Estimates for ideal, clean interfaces

La (001)/Ta-terminated TaN (0001) (ε-TaN structure) by ML-r2SCAN+rVV10 (remark: this method has passed no lab check, and failed one on pairs that react) => reversible work per unit area to separate the interface into two free surfaces 3.57 J/m^2
hexagonal Ta₂AlC (0001)/rhombohedral LaCuO₃ (01-12) by ML-r2SCAN+rVV10 => work per unit area to separate the interface into two free surfaces 8.11 J/m^2
orthorhombic KAuO₂ (010)/2H-AgAlO₂ (10-10) by ML-r2SCAN+rVV10 => work per unit area to separate the interface into two free surfaces 0.39 J/m^2
cubic Mo₃Ge (100)/hexagonal Re (10-11) by ML-r2SCAN+rVV10 => work per unit area to separate the interface into two free surfaces 5.27 J/m^2
trigonal Ni₂In₃ (0001)/rhombohedral Ga₂O₃ (0001) by ML-r2SCAN+rVV10 (remark: this method failed a lab check: work of separation) => work per unit area to separate the interface into two free surfaces 1.29 J/m^2
orthorhombic PtSi (011)/fcc Pd (111) by ML-r2SCAN+rVV10 => work per unit area to separate the interface into two free surfaces 3.7 J/m^2
I4/mmm NbPd3(001) on P4/mmm CoPt(101) by ML-r2SCAN+rVV10 => work per unit area to separate the interface into two free surfaces 4.73 J/m^2
tetragonal YSi₂ (001)/orthorhombic CaAg (001) by ML-r2SCAN+rVV10 => work per unit area to separate the interface into two free surfaces 1.93 J/m^2
cubic LaCd (110)/tetragonal TlInSe₂ (110) by ML-r2SCAN+rVV10 (remark: this method failed a lab check: work of separation) => work per unit area to separate the interface into two free surfaces 1.86 J/m^2
cubic LaS (100)/cubic MgPd (110) by ML-r2SCAN+rVV10 => work per unit area to separate the interface into two free surfaces 1.33 J/m^2
tetragonal FeNi (001)/cubic MgPd (110) by ML-r2SCAN+rVV10 => work per unit area to separate the interface into two free surfaces 2.82 J/m^2
orthorhombic PtSi (101)/zircon-type HfSiO₄ (100) by ML-r2SCAN+rVV10 (remark: this method failed a lab check: work of separation) => work per unit area to separate the interface into two free surfaces 0.9 J/m^2
cubic Ni₃Ge (100)/cubic LaRu₂ (100) by ML-r2SCAN+rVV10 => work per unit area to separate the interface into two free surfaces 3.97 J/m^2
tetragonal Sr₄As₂O (101)/rhombohedral RbSmS₂ (0001) by ML-r2SCAN+rVV10 => work per unit area to separate the interface into two free surfaces 0.6 J/m^2
Pm-3m LaZn(110) on C2/m Pt3Si(110) by ML-r2SCAN+rVV10 => work per unit area to separate the interface into two free surfaces 3.36 J/m^2
P63/mmc Mg(10-11) on P6422 TaSi2(10-11) by ML-r2SCAN+rVV10 => work per unit area to separate the interface into two free surfaces 2.02 J/m^2